Surrogate-model predictions

* cubic FeNi3(111) deposited on hexagonal ruthenium(0001): ML-r²SCAN+rVV10 work of separation 4.76 J/m²
* hexagonal rhodium monotelluride (10-11) deposited on cubic ZrIr3(100): ML-r²SCAN+rVV10 work of separation 3.21 J/m²
* orthorhombic Pt3Ge2(100) deposited on hexagonal zirconium monotelluride (11-20): ML-r²SCAN+rVV10 work of separation 2.74 J/m²
* P63/mmc AlTi4N3(0001) on R-3m Ti8C5(01-15): ML-r²SCAN+rVV10 work of separation 3.88 J/m²
* orthorhombic palladium monogermanide (011) deposited on tetragonal zirconium silicon selenide (001): ML-r²SCAN+rVV10 work of separation 0.57 J/m²
* cubic silver(111) deposited on cubic scandium trialuminide (100): ML-r²SCAN+rVV10 work of separation 2.29 J/m²
* Pm-3m HoTl(100) on Fm-3m ErSb(100): ML-r²SCAN+rVV10 work of separation 1.8 J/m²
* I-42m Cu2ZnGeS4(001) on Pnma Sn2S3(001): ML-r²SCAN+rVV10 work of separation 0.43 J/m²
* F-43m ZnSe(110) on Fd-3m Ge(111): ML-r²SCAN+rVV10 work of separation 0.87 J/m²
* lanthanum(111) on top of Ta-terminated tantalum nitride (0001) (ε-TaN structure): ML-r²SCAN+rVV10 (remark: this method has passed no lab check, and failed one on pairs that react) work of separation 3.53 J/m²
* tetragonal dimolybdenum boride (211) deposited on cubic triiron aluminide (100): ML-r²SCAN+rVV10 work of separation 4.71 J/m²
* C2/m Nb6C5(11-1) on P63/mmc Lu(0001): ML-r²SCAN+rVV10 work of separation 3.92 J/m²
* Cmcm SrSn(111) on P213 RhSi(110): ML-r²SCAN+rVV10 work of separation 1.64 J/m²
* orthorhombic Cs2P3(111) deposited on cubic lithium sulfide (111): ML-r²SCAN+rVV10 work of separation 0.27 J/m²
* orthorhombic magnesium germanium nitride (010) deposited on trigonal germanium dioxide (10-10): ML-r²SCAN+rVV10 work of separation 2.92 J/m²
* CuPd(110) on top of aluminum fluoride (10−10) (rhombohedral trifluoride structure): ML-r²SCAN+rVV10 (remark: this method failed a lab check: a work of adhesion's change between two substrates) work of separation 0.27 J/m²
* P63/mmc Nd(0001) on P63/mmc RhTe(10-10): ML-r²SCAN+rVV10 work of separation 2.62 J/m²
* Imm2 Cu2SnTe3(010) on Fm-3m Xe(111): ML-r²SCAN+rVV10 (remark: this method failed a lab check: work of separation) work of separation 0.15 J/m²
* P6/mmm HfB2(10-11) on I4/mmm Y2BiO2(101): ML-r²SCAN+rVV10 work of separation 1.62 J/m²
* P63/mmc Tb(0001) on I4/mmm TaNi2(001): ML-r²SCAN+rVV10 work of separation 3.91 J/m²
* cubic boron phosphide (100) deposited on monoclinic Ag2SiS3(001): ML-r²SCAN+rVV10 work of separation 1.95 J/m²
* orthorhombic dinickel germanide (100) deposited on cubic LuRh2(110): ML-r²SCAN+rVV10 work of separation 3.46 J/m²
* cubic NdMg2(111) deposited on hexagonal Ti2GaC(0001): ML-r²SCAN+rVV10 work of separation 2.88 J/m²
* tetragonal ditungsten boride (101) deposited on rhombohedral antimony(01-15): ML-r²SCAN+rVV10 work of separation 2.57 J/m²
* P63/mmc C(0001) on P63/mmc Zn(0001): ML-r²SCAN+rVV10 work of separation 0.37 J/m²
* tantalum nitride (11-20) [P-62m] deposited on cubic palladium(111): ML-r²SCAN+rVV10 work of separation 2.45 J/m²
* Fddd TiSi2(111) on P63/mmc Er(10-10): ML-r²SCAN+rVV10 work of separation 3.15 J/m²
* orthorhombic platinum digermanide (010) deposited on cubic HoHg(100): ML-r²SCAN+rVV10 work of separation 3.04 J/m²
* P63/mmc Ti(0001) on Cmcm ScSi(001): ML-r²SCAN+rVV10 work of separation 3.29 J/m²
* hexagonal Pt2Ge(11-21) deposited on tetragonal Ti3Ge(101): ML-r²SCAN+rVV10 work of separation 4.25 J/m²
* Im-3m Nb(111) on P21/c BaO2H2(001): ML-r²SCAN+rVV10 (remark: this method failed a lab check: work of separation) work of separation 1.58 J/m²
* tetragonal Hf3Te2(001) deposited on tetragonal niobium arsenide (001): ML-r²SCAN+rVV10 work of separation 1.82 J/m²